Estimates from a network trained on simulations for real and hypothetical materials (not calculations):

At the ML-r2SCAN with HSE06 band edges level, the VIr3/F-terminated diamond(110) metal-semiconductor junction (remark: this method failed a lab check) shows a Schottky barrier to the conduction band of 1.17 eV.
At the ML-r2SCAN+U+rVV10 level, triclinic Zn2AlSi4O11(OH) (P1) shows an E_form of -2.68 eV/atom.